Machine-learned estimates follow: all values approximate what the named method would give, and none is a calculation or measurement. Some random noise has been added.

The short answer is that the ML-estimated HSE06 binding energy (positive if they attract) (between neutral defects) for Sn on Si's site next to interstitial Au in diamond cubic Si (Fd-3m) is 0.2 eV.
Our ML-estimated HSE06 estimate of the pair binding energy (neutral defects, positive means attraction) for a nearest-neighbor V_Ce–Pdᵢ pair in fluorite CeO₂ is 5.19 eV.
ML-estimated HSE06 puts the association energy (neutral pair from neutral constituents, positive if bound) for the gold–iron complex (Auᵢ–Feᵢ) in diamond-cubic Ge at about 0.8 eV.
Applied to the Bi(0001)/Ti-terminated Ti₂AlN(0001) (211 MAX type) boundary decorated with Mg at 1.14 monolayer coverage (remark: this method has passed no lab check, and failed one on pairs that react), ML-estimated r2SCAN+rVV10 gives the relaxed interfacial work of separation as about 1.9 J/m2.
Checked the ML-estimated HSE06 binding energy (positive if they attract) (between neutral defects) for Bi on O's site next to interstitial C in ceria (CeO2) (Fm-3m) and got about 0.0 eV.
Next is a pair made of a P-for-O substitution and an In-for-Ge substitution in rutile GeO2, where ML-estimated HSE06 puts the binding energy (positive if they attract) (between neutral defects) at about 2.23 eV.
For the dopant segregation energy for Te at a site normally held by Si sitting between the a-Al₀.₆Si₀.₄O₁.₇ film and the Si(001) surface (remark: an idealized interface; a learned potential made the glass), the ML-estimated r²SCAN value is -1.0 eV.
Question: For Hf on Si's site next to interstitial vanadium in zinc-blende SiGe (F-43m, an ordered alloy), what is the binding energy (positive if they attract) (between neutral defects) in ML-estimated HSE06? Answer: about 1.0 eV.
Our ML-estimated r²SCAN estimate of the segregation energy per dopant atom for the a-La₂O₃/Ge(001) heterointerface hosting interstitial Nb (remark: an idealized interface; a learned potential made the glass) is about -5.6 eV.
Q: What is the ML-estimated HSE06 binding energy (positive if they attract) (between neutral defects) for B on Ge's site next to Be on Ge's site in diamond-cubic Ge (Fd-3m)? A: -0.4 eV.
